Machine-learning estimates, not calculations

We ran ML-predicted HSE06 on Br replacing O neighboring an interstitial H atom (Br_O–H_i) in m-HfO2 and found that its E_bind for Fermi level at the host's own trapped hole's level (> 0 is attractive) is -0.43 eV.
We ran surrogate HSE06 on N on C's site next to interstitial K in 4H-SiC (space group P63mc) and found that its E_bind for N_C (q = +1) + K_i (q = +1) → (N_C–K_i) (q = +2) (> 0 is attractive) is -0.48 eV.